ML-DFT (r2SCAN) gives CuZn2Ge2 (P21/m) an estimated band gap of 0.00 eV.
ML-DD-RSH-CAM gives H in an interstitial position in Ga1 N3 Sr3 (P63/m, hexagonal) (remark: further charges may be stable) a transition level above valence band (+1/0) of 1.74 eV.
ML-r²SCAN+rVV10 predicts that Fm-3m Al(110) on top of P-31m SrSb2O6(10-12) (remark: this method failed a lab check) has a work of separation of 2.26 J/m².
ML-r²SCAN+U predicts that Fe1 Ge2 O8 Ta2 (C2/c, monoclinic) (remark: without LO-TO splitting) has a top optical phonon of 878 cm⁻¹.
ML-r²SCAN+rVV10 with HSE06 band edges predicts that R-3m LiRhO2(10-14) on R-3c Ba3W2O9(11-20) has a valence offset (film less substrate) of 1.77 eV.
ML-r²SCAN+rVV10 gives Os(0001) on HfSiO4(101) (zircon structure) (remark: this method failed a lab check) a work of separation of 1.25 J/m².
ML-r²SCAN+rVV10 with HSE06 band edges gives the SnO monolayer/ZrC(100) interface (remark: this method failed a lab check) an electron barrier of 1.81 eV.
ML-RPBE gives a (100)-oriented Cu1 Pd2 surface (P2/m, monoclinic) an adsorption energy of OH by RPBE of 0.72 eV.
ML-DFT (r2SCAN) predicts that a neutral O vacancy defect in La5 Nb2 O12 (P-1, triclinic) (O-rich conditions) has a defect formation energy of 5.86 eV.
ML-hybrid DFT (HSE06) predicts that a Pb dopant on a Tl site in Ag1 Te3 Tl1 (C2/c, monoclinic) (remark: further charges may be stable) has a transition level above valence band (0/-1) of 0.50 eV.
ML-DFT (r2SCAN) predicts that zinc thioaluminate (Pm, monoclinic) (absolute temperature 300 K) has an isotopically pure lattice thermal conductivity of 11.2 W/(m K).
ML-DFT (r2SCAN) predicts that a (10-12)-oriented Co3 Fe2 Pt1 surface (P-3m1, trigonal) has a work function of 4.90 eV.
ML-DFT (r2SCAN) predicts that the (331) surface of MnLa7 (Fm-3m) has an adsorption energy of CO by r2SCAN of -2.85 eV.
ML-DFT (r2SCAN) gives largely disordered Zr3Ir on an a-ZrO2 substrate, with 4.5 interfacial O atoms per nm² (remark: a learned potential made the glass) a unrelaxed work of separation of 4.09 J/m².
ML-HSE06 on a learned potential's paths predicts that Ge interstitial migration in B1 Ge1 H4 N1 O4 (Pna21, orthorhombic) (ion charge: 2, path: the easiest) has a migration barrier of 0.78 eV.
ML-DFT (r2SCAN) predicts that a (30-31)-oriented Ir1 O2 Ti4 Zr8 surface (P6/mmm, hexagonal) has a surface energy of 1.93 J/m².
ML-r²SCAN+rVV10 gives Li(110) on top of B-terminated W2B(001) (remark: this method failed a lab check) a work of separation of 2.47 J/m².
ML-DFT (r2SCAN) gives CuSi on an a-HfO2 substrate, with 2 interfacial O atoms per nm² (remark: a learned potential made the glass) a unrelaxed work of separation of 2.49 J/m².
ML-DFT (r2SCAN) gives Al1 Ir1 Ru1 Ti1 (F-43m, cubic) a mean electron mass of 0.42 electron masses.
ML-r²SCAN+rVV10 gives Ba1 Cu3 Sb2 (C2/m, monoclinic) an energy of formation of -0.42 eV per atom.
ML-r²SCAN with HSE06 band edges gives the VB2/InAlAs2(110) interface (remark: this method failed a lab check) an electron barrier of 0.35 eV.
ML-r²SCAN+rVV10 with HSE06 band edges predicts that the MoSi2N4 monolayer/Ir(111) interface (remark: this method failed a lab check) has an electron barrier of 1.22 eV.
ML-HSE06 + spin-orbit coupling gives the Zn0.75Mg0.25O/Ga0.3125Al0.6875N heterojunction, coherently strained to (0001)-oriented GaN (remark: this method failed a lab check) a hole barrier from the first layer into the second of 0.30 eV.
ML-r²SCAN+rVV10 gives As3 F12 O4 P1 (I4mm, tetragonal) a hole mass of 5.8 m_e.